Surrogate-model predictions

I4/mcm BaTe2 (100) with a P-6m2 MoC (10-11) overlayer | estimated r2SCAN+rVV10 (remark: this method failed a lab check: work of separation) | work of separation: 1.6 J/m²
P63/mmc Ta3AlC2 (0001) with an Im-3m Mo (110) overlayer | estimated r2SCAN+rVV10 | work of separation: 5.6 J/m²
Cmce CoGe2 (111) with a Pm-3m ScAl3 (110) overlayer | estimated r2SCAN+rVV10 | work of separation: 2.6 J/m²
P42/nmc Zn3P2 (001) with a Fm-3m Pt (100) overlayer | estimated r2SCAN+rVV10 (remark: this method failed a lab check: work of separation) | work of separation: 3.2 J/m²
Fm-3m NaCl (100) with an I4/mmm ZrAl3 (101) overlayer | estimated r2SCAN+rVV10 (remark: this method failed a lab check: work of separation) | work of separation: 0.3 J/m²
I4/mmm TiH2 (101) with a Cmcm ScGe (111) overlayer | estimated r2SCAN+rVV10 | work of separation: 1.8 J/m²
Fm-3m ThSe(100) on Pm-3m HfIr3(100) | estimated r2SCAN+rVV10 | work of separation: 3.7 J/m²
Pm-3m TbHg (111) with an I-42m V3S (101) overlayer | estimated r2SCAN+rVV10 | work of separation: 2.9 J/m²
R-3m HgIn (10-14) with a P-3m1 Ti2O (0001) overlayer | estimated r2SCAN+rVV10 | work of separation: 2.7 J/m²
Pm-3m MgAu (100) with an Im-3m Ra (110) overlayer | estimated r2SCAN+rVV10 | work of separation: 1.7 J/m²
P4/nmm NaMgAs (101) with a Cmcm InPO4 (010) overlayer | estimated r2SCAN+rVV10 | work of separation: 1 J/m²
C2/c Cu6Sn5 (100) with a Fm-3m VH2 (110) overlayer | estimated r2SCAN+rVV10 | work of separation: 1.8 J/m²
P63/mmc Nb2AlC (0001) with a P6/mmm YSi2 (10-11) overlayer | estimated r2SCAN+rVV10 | work of separation: 3.8 J/m²
P-4m2 AlGaAs2 (100) [zincblende (110)] with a F-43m GaN (110) overlayer | estimated r2SCAN+rVV10 | work of separation: 1.7 J/m²
C2/m CuAl (10-1) with a Pm-3m SrHg (100) overlayer | estimated r2SCAN+rVV10 | work of separation: 2.1 J/m²
R-3m KLaTe2 (10-14) with an I-42m V3S (110) overlayer | estimated r2SCAN+rVV10 (remark: this method failed a lab check: work of separation) | work of separation: 0.9 J/m²
Pm-3m ScRh3 (111) with a Fm-3m Co (111) overlayer | estimated r2SCAN+rVV10 | work of separation: 4 J/m²
Pm-3m NiAl (110) with a Pm-3m MgAu (100) overlayer | estimated r2SCAN+rVV10 | work of separation: 2.5 J/m²
Fd-3m Lu2Ti2O7 (110) with a Fd-3m C (110) overlayer | estimated r2SCAN+rVV10 | work of separation: 1.4 J/m²
P-421c Pd4Se (100) with a P63/mmc Nb2AlC (0001) overlayer | estimated r2SCAN+rVV10 | work of separation: 5 J/m²
Pnma TaVO5 (100) with a Pnma PtSi (011) overlayer | estimated r2SCAN+rVV10 (remark: this method failed a lab check: work of separation) | work of separation: 1.1 J/m²
R-3c InF3 (01-12) with a Pnma Cr3C (010) overlayer | estimated r2SCAN+rVV10 (remark: this method failed a lab check: work of separation) | work of separation: 2.3 J/m²
Fm-3m CoSi2 (111) with a P4/mmm CoPt (001) overlayer | estimated r2SCAN+rVV10 | work of separation: 4 J/m²
P213 RuSi (110) with a P4/mcc TaTe4 (110) overlayer | estimated r2SCAN+rVV10 (remark: this method failed a lab check: work of separation) | work of separation: 1.4 J/m²